- Y<sub>4</sub>CrGe<sub>8</sub> (Pmm2, orthorhombic): ML-r²SCAN imaginary dielectric function ε<sub>2</sub> (interband only) at 3 eV 15.1
- HfGeRhSeS<sub>2</sub> (R-3m, rhombohedral): ML-r²SCAN imaginary dielectric function ε<sub>2</sub> (interband only) at 3 eV 8.9
- Ba<sub>2</sub>AgSi<sub>3</sub> (Fmmm, orthorhombic): ML-r²SCAN imaginary dielectric function ε<sub>2</sub> (interband only) at 3 eV 12.0
- BaGe<sub>2</sub>PtSc (I4mm, tetragonal): ML-r²SCAN imaginary dielectric function ε<sub>2</sub> (interband only) at 3 eV 12.2
- Sr<sub>2</sub>Pd<sub>4</sub>Au<sub>3</sub>Zr (P-4m2, tetragonal): ML-r²SCAN imaginary dielectric function ε<sub>2</sub> (interband only) at 3 eV 11.0
- Y<sub>2</sub>MoAg (P4/mmm, tetragonal): ML-r²SCAN imaginary dielectric function ε<sub>2</sub> (interband only) at 3 eV 12.1
- W<sub>2</sub>Ir<sub>3</sub>Pt (Pmm2, orthorhombic): ML-r²SCAN imaginary dielectric function ε<sub>2</sub> (interband only) at 3 eV 29.5
- Al<sub>3</sub>NiIn<sub>2</sub> (Pmc2<sub>1</sub>, orthorhombic): ML-r²SCAN imaginary dielectric function ε<sub>2</sub> (interband only) at 3 eV 16.3
- YAuAgAl (P3m1, trigonal): ML-r²SCAN imaginary dielectric function ε<sub>2</sub> (interband only) at 3 eV 10.9
- La<sub>4</sub>YbGa<sub>4</sub>Pd<sub>3</sub> (Cmcm, orthorhombic): ML-r²SCAN imaginary dielectric function ε<sub>2</sub> (interband only) at 3 eV 9.5
- Pa<sub>3</sub>GaGe<sub>2</sub>Mo<sub>3</sub>C<sub>3</sub> (P-3m1, trigonal): ML-r²SCAN imaginary dielectric function ε<sub>2</sub> (interband only) at 3 eV 17.8
- Ti2Mn3AlCuPd (P4/mmm): ML-r²SCAN imaginary dielectric function ε<sub>2</sub> (interband only) at 3 eV 15.2